Rough figures, taken from calculations and perturbed at random

| Formula | System | Theory | Remark | Ε(-1/-2) referenced to the valence band edge [eV] |
|---|---|---|---|---|
| monoclinic HfO2 | one Li atom in an interstitial position immediately neighbouring substitutional Ca on the Hf site | approximate HSE06 | at or just beyond a band edge in HSE06 | 5.56 |